Surrogate-model predictions

I4_1/a SrAu2O4(112)/P6_3mc CdS(10-10) stack; surrogate r²SCAN+rVV10; work of separation 1.1 J/m²
Au(111) deposited on Sc-terminated ScB2(11−21) (aluminium diboride structure); surrogate r²SCAN+rVV10 (remark: this method has passed no lab check, and failed one on pairs that react); work of separation 2.7 J/m²
Cmcm TaB(001)/Fd-3m LuRh2(111) stack; surrogate r²SCAN+rVV10; work of separation 5.2 J/m²
I4_1/amd MoB(001)/Pm-3m FeNi3(100) stack; surrogate r²SCAN+rVV10; work of separation 5.3 J/m²
Pm-3m NbO(100) on P4/mbm V3B2(100); surrogate r²SCAN+rVV10; work of separation 5.4 J/m²
R-3m LiPb(10-11)/P-6m2 WC(11-20) stack; surrogate r²SCAN+rVV10; work of separation 2.3 J/m²
Pm-3m CoGa(111) on C2/m Ni3Sn4(001); surrogate r²SCAN+rVV10; work of separation 2.9 J/m²
Pm-3n V3Sb(100)/P4/mmm K2PdCl4(001) stack; surrogate r²SCAN+rVV10 (remark: this method failed a lab check: work of separation); work of separation 1.7 J/m²
P-62m Pd2Si(11-21) on Fm-3m Rh(111); surrogate r²SCAN+rVV10; work of separation 4.2 J/m²
K(110) on ZrSi(210) (FeB structure); surrogate r²SCAN+rVV10 (remark: this method has passed no lab check, and failed one on pairs that react); work of separation 0.9 J/m²
Ca(001) deposited on Mo2C(110) (ζ-Fe2N structure); surrogate r²SCAN+rVV10 (remark: this method has passed no lab check, and failed one on pairs that react); work of separation 2.5 J/m²
P63/mmc Zr(0001) on P63/mmc Na3P(0001); surrogate r²SCAN+rVV10 (remark: this method failed a lab check: work of separation); work of separation 1 J/m²
Fd-3m Bi2Ir2O7(100)/Fm-3m KCl(100) stack; surrogate r²SCAN+rVV10 (remark: this method failed a lab check: work of separation); work of separation 0.3 J/m²
P-3m1 SrZn2As2(10-11)/P4/nmm NdOCl(001) stack; surrogate r²SCAN+rVV10; work of separation 0.4 J/m²
P2_12_12 Pd7Se4(100)/Pm-3m CoAl(100) stack; surrogate r²SCAN+rVV10; work of separation 3.6 J/m²
I4/mmm ZrAl3(001)/P6_3/mmc WS2(0001) stack; surrogate r²SCAN+rVV10 (remark: this method failed a lab check: work of separation); work of separation 0.6 J/m²